Estimates for ideal, clean interfaces

estimated r²SCAN+rVV10 gives Fm-3m CoSi2(110) on C2/m Ni3Sn4(001) a work of separation of 2.66 J/m2. estimated r²SCAN+rVV10 gives P63/mmc ScTe(10-13) on C2/m ZnV2O6(201) (remark: this method failed a lab check: work of separation) a work of separation of 2.77 J/m2.